ML estimates for materials that may not exist (not first-principles results)

Within ML-DFT-r2SCAN, Sr3Zn2Co3 (Cmcm) is found to have a ⟨ε2^inter⟩ (800–2500 nm) of 28.7.
FeCu2S4 (I4/mmm) was studied in ML-DFT-r2SCAN, where its ⟨ε2^inter⟩ (800–2500 nm) equals 19.7.
Within ML-r2SCAN+rVV10, SbRuGeO (P4/nmm) is found to have a ⟨ε2^inter⟩ (800–2500 nm) of 7.2.
Within ML-DFT-r2SCAN, Sr21ScTi3Ir7N24 (P-42m) is found to have a ⟨ε2^inter⟩ (800–2500 nm) of 4.4.
Ba3Rh4Si4 (I-43m) was studied in ML-DFT-r2SCAN, where its ⟨ε2^inter⟩ (800–2500 nm) equals 30.4.
Within ML-DFT-r2SCAN, La2AgAl2 (P4/mbm) is found to have a ⟨ε2^inter⟩ (800–2500 nm) of 34.8.
Within ML-DFT-r2SCAN, Sr8Zn2Ga21Cu2Ir7 (P-6) is found to have a ⟨ε2^inter⟩ (800–2500 nm) of 37.6.
BaSrAg (I4mm) was studied in ML-DFT-r2SCAN, where its ⟨ε2^inter⟩ (800–2500 nm) equals 23.0.
Within ML-r2SCAN+rVV10, TaPdSe5 (Cmcm) is found to have a ⟨ε2^inter⟩ (800–2500 nm) of 21.1.
Within ML-r2SCAN+rVV10, Ca2La2AgBi11 (Amm2) is found to have a ⟨ε2^inter⟩ (800–2500 nm) of 49.0.
Ca4Sc3Zn2Si9Pt12 (Cmmm) was studied in ML-DFT-r2SCAN, where its ⟨ε2^inter⟩ (800–2500 nm) equals 30.3.
Sn12TeIr2Au (C2/m) was studied in ML-r2SCAN+rVV10, where its ⟨ε2^inter⟩ (800–2500 nm) equals 49.1.
LaMg2PtGe (I4mm) was studied in ML-DFT-r2SCAN, where its ⟨ε2^inter⟩ (800–2500 nm) equals 23.3.
Within ML-DFT-r2SCAN, ordered Ba0.5Sr0.5Ni (Pmc21) is found to have a ⟨ε2^inter⟩ (800–2500 nm) of 26.2.
Ba3Sb10Pt2Rh10 (I4/mmm) was studied in ML-DFT-r2SCAN, where its ⟨ε2^inter⟩ (800–2500 nm) equals 28.4.
Ba2Zn17 (R-3m) was studied in ML-DFT-r2SCAN, where its ⟨ε2^inter⟩ (800–2500 nm) equals 60.5.
Within ML-DFT-r2SCAN, Cr4NiRhC2 (R3m) is found to have a ⟨ε2^inter⟩ (800–2500 nm) of 60.5.
TbRuC2 (Cmcm) was studied in ML-DFT-r2SCAN, where its ⟨ε2^inter⟩ (800–2500 nm) equals 17.5.
Zr4Fe3NiIrPd (R-3m) was studied in ML-DFT-r2SCAN, where its ⟨ε2^inter⟩ (800–2500 nm) equals 48.0.
Sc4Rh2CuZn (R-3m) was studied in ML-DFT-r2SCAN, where its ⟨ε2^inter⟩ (800–2500 nm) equals 23.2.
Within ML-DFT-r2SCAN, ordered Sr0.5Ca0.5Si2NiAu (Pmmn) is found to have a ⟨ε2^inter⟩ (800–2500 nm) of 27.9.
Zr2RuB6 (Pbam) was studied in ML-DFT-r2SCAN, where its ⟨ε2^inter⟩ (800–2500 nm) equals 35.0.
Within ML-DFT-r2SCAN, SrBi6Pd3Rh27 (Cmme) is found to have a ⟨ε2^inter⟩ (800–2500 nm) of 71.3.
Within ML-DFT-r2SCAN, ScMnRu2 (Fm-3m) is found to have a ⟨ε2^inter⟩ (800–2500 nm) of 44.8.
Tb2ReB6 (Pbam) was studied in ML-DFT-r2SCAN, where its ⟨ε2^inter⟩ (800–2500 nm) equals 17.7.
Hf2MoNb (P4/mmm) was studied in ML-DFT-r2SCAN, where its ⟨ε2^inter⟩ (800–2500 nm) equals 37.3.
Within ML-DFT-r2SCAN, Zr3Sn (P63/mmc) is found to have a ⟨ε2^inter⟩ (800–2500 nm) of 44.0.
Within ML-r2SCAN+rVV10, CuAl2Se (P3m1) is found to have a ⟨ε2^inter⟩ (800–2500 nm) of 9.8.
Sc2Rh12As7 (P-6) was studied in ML-DFT-r2SCAN, where its ⟨ε2^inter⟩ (800–2500 nm) equals 33.2.
Sr3NiAl3Ge2 (P-62m) was studied in ML-DFT-r2SCAN, where its ⟨ε2^inter⟩ (800–2500 nm) equals 22.7.
CaPt2AlSn (Pmc21) was studied in ML-DFT-r2SCAN, where its ⟨ε2^inter⟩ (800–2500 nm) equals 40.0.
PrRuPt2 (P21/m) was studied in ML-DFT-r2SCAN, where its ⟨ε2^inter⟩ (800–2500 nm) equals 49.4.